formula & space group & case & method & remark & result \\
\hline
LaYRh & I4mm & - & ML-r²SCAN+rVV10 & - & elastic tensor component C11 84 GPa \\
orthorhombic BFe20Ge12Se & Pbam & - & ML-r²SCAN & - & Fermi-level spin polarization -33 % \\
tetragonal Hf2PtSi2 & P4/mbm & - & ML-r²SCAN & - & reflectance at 450 nm 47.6 % \\
Ca4As2O & I4/mmm & - & ML-r²SCAN+rVV10 shifted to the HSE06 gap & - & 589 nm birefringence 0.143 \\
monoclinic IrNbPdSe6 & Cm & - & ML-r²SCAN+rVV10 & - & crystal density 7.36 g/cm3 \\
monoclinic Te3V2 & P21/m & - & ML-r²SCAN+D4 & - & volume 25.0 Å³/atom \\
tetragonal LiSeY & I4/mmm & - & ML-r²SCAN+rVV10 & - & small-sphere absorption in water over the 400–700 nm range 22.0 μm²/μm³ \\
C14H15N3O4 & P-1 & - & ML-HSE & - & predicted direct band gap 2.95 eV \\
Tl2Co2Ge2S9 & Fmm2 & at 300 K & ML-r²SCAN & - & heat-capacity-weighted anharmonic phonon linewidth as a percentage of frequency 4.81 \\
ErPd2O5 & Pbam & - & ML-r²SCAN+U & 4f levels left out & pressure derivative of the band gap 3 meV/GPa \\
Sr2MgGeF10 & R-3 & - & ML-r²SCAN & - & VB1–VB2 splitting 0.002 eV \\
Th2Pt2Pb & P-4m2 & - & ML-r²SCAN & - & ε1 at 633 nm 0.3 \\
orthorhombic Ca5P6Sn2 & Pbam & - & ML-r²SCAN and r²SCAN+rVV10 & - & αel 53.0 Å³ per formula unit \\
monoclinic cadmium aluminum selenide & P21/c & - & ML-HSE & - & predicted direct band gap 3.08 eV \\
ThCu2Si2 & I4/mmm & - & ML-r²SCAN & - & elastic tensor component C33 216 GPa \\
ScYSe3 & Pnma & at 300 K & ML-r²SCAN+rVV10 & - & % of heat-carrying phonon scattering from 4ph processes 13.7 \\
trigonal FeO6SrV & P312 & - & ML-r²SCAN+U & - & E_ZPE 69.1 meV/atom \\
cubic Sn7V3 & Im-3m & - & ML-r²SCAN & - & ratio of bulk modulus to shear modulus 1.77 \\
orthorhombic In6Mg5Y & Immm & - & ML-r²SCAN & - & net magnetic moment μ 0.000 μB/atom \\
tetragonal CrIrPt2 & P4/mmm & - & ML-r²SCAN & - & small-sphere absorption in water over the 700–1350 nm range 3.74 μm²/μm³ \\
monoclinic CaHKO4Si & P21 & - & ML-r²SCAN & - & VB1–VB2 splitting 0.010 eV \\
orthorhombic InNi6Zn5 & Immm & - & ML-r²SCAN & - & reflectance at 550 nm 54.6 % \\
monoclinic CuNi6V2 & C2/m & - & ML-r²SCAN & - & magnetic polarization J 0.062 T \\
NiHf2O5 & C2/c & - & ML-r²SCAN+U & - & vibrational Helmholtz free energy at 298 K 37 meV/atom \\